Rh(001) on TaSi2(10−11) (C40 structure); ML-r2SCAN+rVV10 (remark: this method failed a lab check); W<sub>sep</sub> 5.10 J/m^2
La (001)/Pd-ended PdCoO<sub>2</sub> (0001); ML-r2SCAN+rVV10 (remark: this method failed a lab check); W<sub>sep</sub> 4.95 J/m^2